Surrogate-model predictions

Crystal	System	Functional	Complex binding energy for total charge -2 [eV]
bulk hexagonal BN	Cl_N-K_B complex	ML-estimated HSE06	2.6